a-Si₀.₇Hf₀.₃O₁.₇₁N₀.₁₉/MoS₂ monolayer heterojunction by ML-r²SCAN with hybrid band edges (remark: a learned potential made the glass; this method failed a lab check) -> ΔEc (Si₀.₇Hf₀.₃O₁.₇₁N₀.₁₉ relative to MoS₂) 2.63 eV
a-Si₀.₈Hf₀.₂O₁.₄₅N₀.₃₆/InGaAs₂ heterojunction by ML-r²SCAN with hybrid band edges (remark: a learned potential made the glass; this method failed a lab check) -> ΔEc (Si₀.₈Hf₀.₂O₁.₄₅N₀.₃₆ relative to InGaAs₂) 3.86 eV
a-Sc₀.₉Si₀.₁O₁.₅₅/WSe₂ monolayer heterojunction by ML-r²SCAN with hybrid band edges (remark: a learned potential made the glass; this method failed a lab check) -> ΔEc (Sc₀.₉Si₀.₁O₁.₅₅ relative to WSe₂) 2.02 eV
amorphous Al0.8Nb0.2O1.7 on Ge by ML-r²SCAN with hybrid band edges (remark: a learned potential made the glass; this method failed a lab check) -> ΔEc (Al₀.₈Nb₀.₂O₁.₇ relative to Ge) 2.09 eV